| formula | functional | remark | hole barrier [eV] |
|---|---|---|---|
| R-3m PtCoO2(0001) on P-3m1 MgCl2(0001) | ML-r2SCAN+rVV10 with HSE06 band edges | this method failed a lab check | 5.34 |